Estimates for ideal, clean interfaces

When P$\bar{3}$1m Ta$_2$N (10$\bar{1}$0) on a Fd$\bar{3}$m LaPt$_2$ (111) substrate is calculated with surrogate r2SCAN+rVV10, the work of separation is 3.54 J/m².
When P2$_1$/m TaS$_3$ (10$\bar{2}$) on a P$\bar{3}$m1 La$_2$O$_3$ (0001) substrate is calculated with surrogate r2SCAN+rVV10 (remark: this method failed a lab check: work of separation), the work of separation is 0.48 J/m².
We ran surrogate r2SCAN+rVV10 on Fd$\bar{3}$m LaRh$_2$ (111) on an Immm CsS (010) substrate (remark: this method failed a lab check: work of separation) and found that its work of separation is 1.01 J/m².
When P6/mmm ThNi$_2$ (10$\bar{1}$0) on a Fm$\bar{3}$m CdF$_2$ (111) substrate is calculated with surrogate r2SCAN+rVV10 (remark: this method failed a lab check: work of separation), the work of separation is 1.98 J/m².
When Fd$\bar{3}$m PrPt$_2$ (110) on a P6$_3$/mmc Nb$_2$AlC (10$\bar{1}$0) substrate is calculated with surrogate r2SCAN+rVV10, the work of separation is 2.78 J/m².
When Im$\bar{3}$m V (110) on a P4$_2$/nmc HfO$_2$ (101) substrate is calculated with surrogate r2SCAN+rVV10 (remark: this method failed a lab check: work of separation), the work of separation is 2.6 J/m².
When R32 Ni3S2(10-11) on R-3m KLaTe2(11-20) is calculated with surrogate r2SCAN+rVV10 (remark: this method failed a lab check: work of separation), the work of separation is 0.75 J/m².
We ran surrogate r2SCAN+rVV10 on I4$_1$md NbAs (101) on a Cmcm ZrTe$_5$ (010) substrate and found that its work of separation is 0.74 J/m².
We ran surrogate r2SCAN+rVV10 on CuZn(110) on NiGe(210) (MnP structure) (remark: this method has passed no lab check, and failed one on pairs that react) and found that its work of separation is 2.4 J/m².
We ran surrogate r2SCAN+rVV10 on C2/m Nb$_2$Se (100) on an Im$\bar{3}$m Nb (110) substrate and found that its work of separation is 3.27 J/m².
When Cmcm Nb2B3(010) on Cmcm CaTi2O4(010) is calculated with surrogate r2SCAN+rVV10, the work of separation is 3.79 J/m².
When Pm$\bar{3}$n W (100) on a P$\bar{3}$m1 Ti$_2$O (10$\bar{1}$0) substrate is calculated with surrogate r2SCAN+rVV10, the work of separation is 5.76 J/m².
We ran surrogate r2SCAN+rVV10 on Pm-3m Pd3Sn(111) on I4/mcm Ta2Ni(110) and found that its work of separation is 4.33 J/m².
We ran surrogate r2SCAN+rVV10 on P$\bar{3}$m1 AgScSe$_2$ (10$\bar{1}$4) on a P4/nmm SnO (001) substrate and found that its work of separation is 0.72 J/m².
We ran surrogate r2SCAN+rVV10 on Fd$\bar{3}$m LiGa (100) on a Fm$\bar{3}$m NaBr (100) substrate (remark: this method failed a lab check: work of separation) and found that its work of separation is 0.51 J/m².
We ran surrogate r2SCAN+rVV10 on P6$_3$/mmc Ru (10$\bar{1}$0) on a P$\bar{3}$m1 Tm$_2$O$_2$S (0001) substrate (remark: this method failed a lab check: work of separation) and found that its work of separation is 1.9 J/m².
When Fm$\bar{3}$m ScSb (100) on a P6/mmm NdGa$_2$ (10$\bar{1}$2) substrate is calculated with surrogate r2SCAN+rVV10, the work of separation is 1.54 J/m².
When Fd$\bar{3}$m LaRu$_2$ (100) on a Pm$\bar{3}$m Ti$_3$InN (100) substrate is calculated with surrogate r2SCAN+rVV10, the work of separation is 3.84 J/m².
We ran surrogate r2SCAN+rVV10 on the CuZn (110)/corundum-structured In$_2$O$_3$ (01$\bar{1}$2) interface (remark: this method failed a lab check: a work of adhesion's change between two substrates) and found that its work of separation is 1.55 J/m².
We ran surrogate r2SCAN+rVV10 on Fm-3m Ir(110) on Cmce Ba5Sb4(201) (remark: this method failed a lab check: work of separation) and found that its work of separation is 2.74 J/m².
When Im$\bar{3}$m W (110) on a Pm$\bar{3}$m PrCd (100) substrate is calculated with surrogate r2SCAN+rVV10, the work of separation is 3.16 J/m².
When P2/c ScTaO$_4$ (010) on a R$\bar{3}$c AlF$_3$ (01$\bar{1}$2) substrate is calculated with surrogate r2SCAN+rVV10, the work of separation is 0.86 J/m².
We ran surrogate r2SCAN+rVV10 on the Be (0001)/Sr-terminated SrHfO$_3$ (101) interface (remark: this method failed a lab check: a work of adhesion's change between two substrates) and found that its work of separation is 1.25 J/m².
We ran surrogate r2SCAN+rVV10 on Pm$\bar{3}$m TiRu (111) on an I4/mmm In (101) substrate and found that its work of separation is 3.35 J/m².
We ran surrogate r2SCAN+rVV10 on TiN(001) on ZrO2(110) (polar orthorhombic hafnia structure) (remark: this method failed a lab check: a work of adhesion's change between two substrates) and found that its work of separation is 1.32 J/m².
When Fm$\bar{3}$m ThN (111) on a P6$_3$/mmc GaSe (0001) substrate is calculated with surrogate r2SCAN+rVV10 (remark: this method failed a lab check: work of separation), the work of separation is 1.96 J/m².
When Pn$\bar{3}$m Ag$_2$O (100) on a Pm$\bar{3}$m BaZrO$_3$ (100) substrate is calculated with surrogate r2SCAN+rVV10, the work of separation is 1.62 J/m².
When Fd$\bar{3}$m LuRh$_2$ (111) on a Fm$\bar{3}$m Au (111) substrate is calculated with surrogate r2SCAN+rVV10, the work of separation is 3.3 J/m².
We ran surrogate r2SCAN+rVV10 on Pm-3m Ba3SnO(110) on P63mc MoN(10-10) and found that its work of separation is 1.02 J/m².
When R$\bar{3}$m B (10$\bar{1}$1) on an I$\bar{4}$2d SiO$_2$ (101) substrate is calculated with surrogate r2SCAN+rVV10, the work of separation is 3.18 J/m².
When P6$_3$/mmc C (0001) on an I4/mmm TiAl$_3$ (112) substrate is calculated with surrogate r2SCAN+rVV10, the work of separation is 0.27 J/m².
When Fm$\bar{3}$m La (100) on a C2/m TaSb$_2$ (20$\bar{1}$) substrate is calculated with surrogate r2SCAN+rVV10, the work of separation is 2.51 J/m².